Estimates, from a fitted model

Columns: ML-estimated band gap E_g [eV]; ML-estimated Debye temperature [kelvin]; ML-estimated polycrystalline Young's modulus [gigapascals]; ML-estimated melting temperature [K]
Na4MgP2S6 3.3, 290, 38.1, 918
SrSb0.6Bi0.4 0.29, 180, 49.6, 1418
Y2GdBrO4 5.2, 350, 111, 2245
SnPb0.8Eu0.2Se3 0.9, 170, 41.7, 992
Dy2Li3Sb2P 0.71, 290, 88, 1667
C0.25N0.75 3.9, 290, 19.4, 384
Cu10Ba2As4S13 1.9, 280, 66, 1024
TiEu4Se4S4 0.77, 230, 68, 1558
SnLi2BaO4 4.3, 390, 105, 1657
Bi2Sr3SeO9 2.8, 290, 83, 1376
K4Hf3Se15 1.9, 180, 32.9, 1037
Hf4YBaN7 2.3, 430, 270, 2617
Li4.64Cr0.36WO6 3.2, 520, 148, 1453
Rb2N3Cl 5.5, 190, 21.7, 664
Si0.0052O0.0208Ge0.966Mn0.008 0.65, 320, 93, 867
Mn0.97Cd0.03Bi4S7 0.8, 190, 53, 1074